Surrogate-model predictions

{"compound": "α-Al2O3", "system": "complex of substitutional tellurium on the oxygen sublattice and zirconium in place of one aluminum atom", "method": "ML-predicted HSE06", "remark": "shallow levels aren't counted", "E(+1/0) − E_VBM [eV]": 6.04}
{"compound": "3C-SiC", "system": "nearest-neighbour pair of the Be-on-Si substitution and one Al atom in place of a host Si atom", "method": "ML-HSE06", "remark": "shallow levels aren't counted", "transition level above valence band (0/-1) [eV]": 0.34}
{"compound": "HfO2", "space_group": "Pca21", "system": "Sc_Hf substitutional defect as a nearest neighbour of Fe substituting for Hf", "method": "ML-HSE06", "remark": "shallow levels aren't counted", "-2/-3 level, VBM-referenced [eV]": 3.57}
{"compound": "silicon", "system": "nearest-neighbor pair of a Be_i interstitial and sulfur at a silicon site", "method": "ML-estimated HSE06", "remark": "shallow levels aren't counted", "+2/+1 ionization level above the VBM [eV]": 0.45}